## MgNb<sub>6</sub>Tl<sub>2</sub>SiO<sub>19</sub> (space group P2<sub>1</sub>/c)
ML-r2SCAN results
hole Fröhlich parameter α<sub>h</sub>: 6.0

## Ca<sub>2</sub>NF (space group P1)
ML-r2SCAN results
hole Fröhlich parameter α<sub>h</sub>: 7.5

## ordered LiAl<sub>0.5</sub>Ga<sub>0.5</sub>Te<sub>2</sub> (space group I-4)
ML-r²SCAN+rVV10 and r²SCAN results
hole Fröhlich parameter α<sub>h</sub>: 0.68

## Sr<sub>2</sub>ZnSiS<sub>5</sub> (space group Cmc2<sub>1</sub>)
ML-r2SCAN results
hole Fröhlich parameter α<sub>h</sub>: 3.01

## UO<sub>2</sub>(IO<sub>3</sub>)<sub>2</sub> (space group P2<sub>1</sub>/c)
ML-r2SCAN results
hole Fröhlich parameter α<sub>h</sub>: 6.1

## MgSnGeO<sub>5</sub> (space group Cmm2)
ML-r2SCAN results
hole Fröhlich parameter α<sub>h</sub>: 4.5

## ZnAlAsSe (space group R3m)
ML-r²SCAN+rVV10 and r²SCAN results
hole Fröhlich parameter α<sub>h</sub>: 0.52

## FeSeS (space group Pmn21)
ML-r2SCAN results
hole Fröhlich parameter α<sub>h</sub>: 0.190